{"formula": "amorphous hafnium scandium oxynitride (Sc/(Hf+Sc) = 0.33, N/(N+O) = 0.45)", "xc": "ML-r2SCAN+rVV10", "remark": "a learned potential made the glass", "elastic modulus [GPa]": 157}
{"formula": "amorphous boron silicon oxynitride (Si/(B+Si) = 0.46, N/(N+O) = 0.59)", "xc": "ML-r2SCAN+rVV10", "remark": "a learned potential made the glass", "elastic modulus [GPa]": 121}
{"formula": "a-Ge0.72Sn0.28O2", "xc": "ML-r2SCAN+rVV10", "remark": "a learned potential made the glass", "elastic modulus [GPa]": 61}
{"formula": "amorphous La67H33 at 2.001 g/cm³", "xc": "ML-r2SCAN+rVV10", "remark": "a learned potential made the glass", "elastic modulus [GPa]": 36.7}
{"formula": "amorphous Ta54Zr35La11 oxide", "xc": "ML-r2SCAN+rVV10", "remark": "a learned potential made the glass", "elastic modulus [GPa]": 104}
{"formula": "Ni0.68B0.32 amorphous alloy", "xc": "ML-r²SCAN", "remark": "a learned potential made the glass; the modulus is about 15% above a fully relaxed glass's", "elastic modulus [GPa]": 154}
{"formula": "a-Ge0.31As0.13Sb0.06Te0.5", "xc": "ML-r2SCAN+rVV10", "remark": "a learned potential made the glass", "elastic modulus [GPa]": 24.7}
{"formula": "a-Ag0.05Si0.24Se0.71", "xc": "ML-r2SCAN+rVV10", "remark": "a learned potential made the glass", "elastic modulus [GPa]": 14.6}